Surrogate-model predictions

At the ML-predicted HSE06 level, N on O's site next to interstitial Cu in HfO2 (Pca21) shows a pairing energy (neutral defects, isolated defects minus complex) of 3.98 eV.